Surrogate-model predictions

{"formula": "2H-MoS2", "case": "Hf_Mo-W_Mo complex", "xc": "surrogate HSE06", "remark": "shallow levels aren't counted", "charge-state transition level (-1/-2) referenced to the VBM [eV]": 0.61}
{"formula": "quartz-type GeO2", "case": "Y_Ge-Zn_Ge complex", "xc": "ML-HSE06", "remark": "shallow levels aren't counted", "charge-state transition level (+1/0) referenced to the VBM [eV]": 1.45}
{"formula": "monoclinic HfO2", "case": "As_Hf-O_Hf complex", "xc": "ML-HSE06", "remark": "shallow levels aren't counted", "charge-state transition level (-4/-5) referenced to the VBM [eV]": 4.63}
{"formula": "β-Ga2O3", "sg": "C2/m", "case": "Ge on Ga's site next to interstitial F", "xc": "surrogate HSE06", "remark": "shallow levels aren't counted", "charge-state transition level (+2/+1) referenced to the VBM [eV]": 0.21}
{"formula": "ordered Hf0.5Zr0.5O2", "sg": "Pc, no. 7", "case": "Y_Zr-Li_i complex, ordered alloy phase", "xc": "estimated HSE06", "remark": "shallow levels aren't counted", "charge-state transition level (+1/0) referenced to the VBM [eV]": 0.47}
{"formula": "beta-CSi", "case": "N_C-Se_Si complex", "xc": "ML-estimated HSE06", "remark": "shallow levels aren't counted", "charge-state transition level (+3/+2) referenced to the VBM [eV]": 0.44}
{"formula": "cubic diamond (C)", "case": "N_C-Li_i complex", "xc": "estimated HSE06", "remark": "shallow levels aren't counted", "charge-state transition level (+2/+1) referenced to the VBM [eV]": 1.07}
{"formula": "HfO4Si", "sg": "I4_1/amd, no. 141", "case": "Ga_Si-V_Hf complex", "xc": "ML-estimated HSE06", "remark": "shallow levels aren't counted", "charge-state transition level (-1/-2) referenced to the VBM [eV]": 2.08}
{"formula": "rhombohedral AlLaO3", "case": "complex of interstitial H and interstitial vanadium", "xc": "ML-HSE06", "remark": "shallow levels aren't counted", "charge-state transition level (+3/+2) referenced to the VBM [eV]": 3.06}
{"formula": "alpha-quartz O2Si", "sg": "P3_221, no. 154", "case": "Sn_Si-Fe_i complex", "xc": "estimated HSE06", "remark": "shallow levels aren't counted", "charge-state transition level (+2/+1) referenced to the VBM [eV]": 1.43}
{"formula": "alpha-Al2O3", "case": "Cd_Al-In_Al complex", "xc": "ML-predicted HSE06", "remark": "shallow levels aren't counted", "charge-state transition level (+1/0) referenced to the VBM [eV]": 0.53}
{"formula": "diamond cubic Si", "case": "F_i-Li_i complex", "xc": "ML-predicted HSE06", "remark": "shallow levels aren't counted", "charge-state transition level (+2/0) referenced to the VBM [eV]": 0.29}